Properties predicted by machine learning for real and hypothetical materials (not calculations)

Compound & Space group & Case & Functional & Remark & Result \\
\hline
tetragonal potassium pertechnetate (KTcO4) & I4_1/a & for T = 300 K & ML-r2SCAN & - & phonon thermal conductivity of the isotopically pure crystal 0.96 W/m-K \\
CaBe4CN2 & R-3m & - & ML-r2SCAN & without LO-TO splitting & ω_max(Γ) 928 cm^-1 \\
TiAl3 contact on c-BN(110) & - & - & ML-r2SCAN & - & interfacial energy γ 3.17 J/m2 \\
triclinic MgAgBa2F8 & P-1 & - & ML-r2SCAN & - & effective hole mass 16.0 m_0 \\
crystalline Ti3Ir on amorphous Al2O3 & - & - & ML-r2SCAN & a learned potential made the glass & W_sep (unrelaxed) 4.01 J/m2 \\
orthorhombic VCu3Te2S2 & Cmm2 & (100) surface & ML-r²SCAN+rVV10 & - & surface formation energy 0.58 J/m2 \\
Fm-3m ZrO2(111) on Immm Rb2PtS2(011) & - & - & ML-r²SCAN+rVV10 & this method failed a lab check & work of separation 0.37 J/m2 \\
orthorhombic C4H3FN2O2 & Cmmm & - & ML-r²SCAN+rVV10 & - & CBM effective mass 3.5 m_0 \\